Every entry in this file is a machine-learned estimate of what the listed functional would return, not a calculated or measured result. Some random noise has been added.

The binding energy (neutral pair relative to its separate neutral parts, positive if bound) for an extra Hf atom between lattice sites immediately neighbouring Te at a site normally held by N in wurtzite GaN, according to ML-estimated HSE06, is -0.78 eV.
For Be on the Si sublattice in the interfacial region of LaGa2/Si(110) (remark: an idealized interface), the ML-estimated r2SCAN segregation energy (best interface site versus semiconductor bulk, negative values favour pile-up) is -1.8 eV.
Next is a pair of adjacent defects in Cu2O (Pn-3m) comprising Hf at an interstitial site and a single Li atom replacing Cu, where ML-estimated HSE06 puts the defect binding energy (pair and separate parts all uncharged, positive means bound) at 0.8 eV.
[ML-estimated r2SCAN+rVV10] The relaxed work of separation (cost per unit area of detaching the film, with the impurity on the more favourable face) for a layer of TiN(001) on a substrate of La-ended X1 oxyorthosilicate-type La2SiO5(010) with P at a dose of 1.4e15 cm^-2 sandwiched between them (remark: this method failed a lab check: a work of adhesion's change between two substrates) is 0.71 J/m².
Within ML-estimated r2SCAN, the relaxed separation work (lower of the values for leaving the impurity on the film or on the substrate) for Ta(110) on TiB(101) (FeB structure) with 2.9 atoms/nm² of Ti where the two meet (remark: not checked against measurements) comes to 4.21 J/m².
Here the binding energy (cost of moving the two defects far apart, all species neutral) for the nearest-neighbour configuration of Ta on the Ge sublattice and an extra Zr atom between lattice sites in SiGe, ordered as zinc blende (the real alloy is random) is given by ML-estimated HSE06 as 1.69 eV.
The ML-estimated HSE06 value of the defect-pair binding energy for the nearest-neighbour configuration of the Ge monovacancy and the Sc_Si substitutional defect in SiGe (F-43m) (remark: all defects neutral) is 2.7 eV.
When the amorphous Ti0.6Zn0.4O1.6/SiGe(001) interface with interstitial Pd (remark: an idealized interface; a learned potential made the glass) is treated with ML-estimated r2SCAN, the interface segregation energy is -0.96 eV.
ML-estimated r2SCAN work of separation (relaxed, with the impurity staying on whichever surface gives the lower energy) for Ir(111) on ZrO2(-111) (baddeleyite structure) with 4.5e14 Mg atoms per square centimetre trapped beneath the film (remark: not checked against measurements): 0.9 J/m².
For an extra F atom between lattice sites at the interface that Si(111) forms with BaGe (remark: an idealized interface), the segregation energy per dopant atom expected from ML-estimated r2SCAN is -3.6 eV.
Within ML-estimated r2SCAN, the relaxed work of separation for baddeleyite-type HfO2(-111) coated with Nb(110), with 3.4e14 N atoms per square centimetre at the boundary (remark: not checked against measurements) comes to about 1.49 J/m2.
[ML-estimated r2SCAN] The work of separation (relaxed, with the impurity staying on whichever surface gives the lower energy) for Cu(111)/Hf-ended HfB2(0001) (aluminium diboride structure) with an amount of S equivalent to 1/2 ML between film and substrate (remark: not checked against measurements) is 1.1 J/m2.
Based on ML-estimated r2SCAN, the segregation energy (minimum dopant energy over interface sites minus its energy within the semiconductor) for one Cl atom in an interstitial position at the interface of V on Si(110) (remark: an idealized interface) is estimated at -3.2 eV.
Q: What is the ML-estimated HSE06 sequential binding energy (energy with which the preformed neutral cluster holds one further neutral interstitial) for a vacant site bordered by one Se in substitutional positions in Si with vanadium at an interstitial site attached? A: about 3.1 eV.
